Estimates from a network trained on simulations for known or invented materials.

According to ML-r²SCAN, the Al2O3/largely disordered Zr3Pt interface (remark: a learned potential made the glass) has an unrelaxed interfacial separation energy per unit area of 3.88 J m⁻². At the ML-r²SCAN level, crystalline V3Hf on amorphous ZrO2 (remark: a learned potential made the glass) shows an unrelaxed interfacial separation energy per unit area of 4.40 J m⁻². According to ML-r²SCAN, the ZrO2/crystalline Ru3Rh interface (remark: a learned potential made the glass) has an unrelaxed interfacial separation energy per unit area of 1.56 J m⁻². According to ML-r²SCAN, largely disordered AgPb on amorphous HfO2 (remark: a learned potential made the glass) has an unrelaxed interfacial separation energy per unit area of 0.34 J m⁻².